README: all listed values are machine-learned estimates of what the stated method would give and should not be cited as calculations or measurements. Some random noise has been added.

As for a single Sc adatom as a nearest neighbour of the Te_S substitutional defect in monolayer WS2, the pair dissociation energy (energy needed to split the neutral pair into isolated neutral defects) with ML-HSE06 comes out at 0.1 eV.
For the interface between Os(0001) and MoN(10-10) (δ-MoN structure) containing Ti at 0.45 monolayer coverage (remark: not checked against measurements), the ML-r2SCAN interfacial work of separation is about 2.5 J/m².
The interface segregation energy (referenced to the dopant inside the semiconductor, negative if the best interface site attracts it) for one Ru atom in an interstitial position in the interfacial region of K (bcc)/Si(111) (remark: an idealized interface), according to ML-r2SCAN, is -1.1 eV.
Based on ML-r2SCAN+rVV10, the interfacial work of separation for Au(001) on V-ended aluminium diboride-type VB2(0001) with 2.2e14 atoms/cm² of C where the two meet (remark: this method has passed no lab check, and failed one on pairs that react) is estimated at 3.51 J/m².
Our ML-r2SCAN estimate of the segregation energy (energy change on moving the dopant from inside the semiconductor to its most stable interface site) for the Sb-on-Ge substitution at the TaSi2/Ge(111) interface (remark: an idealized interface) is -0.5 eV.
Within the ML-HSE06 approximation, the incremental interstitial binding energy for an interstitial Co atom bound to a dopant-vacancy complex of composition Ga3V in Ge (remark: all defects neutral) takes the value 3.09 eV.
For the complex binding energy (sum of the two neutral formation energies minus that of the neutral pair) of Au occupying one Ge site in the first coordination shell of the Te_Ge substitutional defect in Ge (Fd-3m), ML-HSE06 yields 1.5 eV.
This section concerns the Te_N substitutional defect with P substituting for N as its nearest neighbour in wurtzite GaN, whose neutral binding energy (referenced to the two isolated neutral defects, positive if pairing is favoured) in ML-HSE06 is 0.42 eV.
Density functional theory with ML-r2SCAN puts the relaxed interfacial work of separation for the Rh(111)/SiO2(111) (α-cristobalite structure) stack with an amount of N equivalent to 0.65 ML between the layers (remark: not checked against measurements) at 0.2 J/m².
Based on ML-r2SCAN, the interface segregation energy (lowest-energy interface site minus semiconductor bulk site) for a single Al interstitial at the interface that Si(001) forms with YRh2 (remark: an idealized interface) is estimated at -3.1 eV.
We report the ML-r2SCAN+rVV10 work of separation (relaxed separated slabs minus the joined interface, per unit area, with the impurity on its preferred side) for a film of Rh(111) on fluorite-type ThO2(111) with 5.5e14 F atoms per square centimetre at the interface (remark: this method failed a lab check: a work of adhesion's change between two substrates) as about 1.7 J/m².
Going by ML-r2SCAN, the segregation energy (dopant energy at the best interface site minus that inside the semiconductor) for the PtGe2/Si(110) heterointerface hosting P occupying one Si site (remark: an idealized interface) should be about -0.90 eV.
